Meanwhile, the ML-estimated energy gap of Bi0.1Sb1.9Te3 is 0.12 eV. Meanwhile, the ML-estimated energy gap of BiBr₆Cs₂Li is 2.8 eV.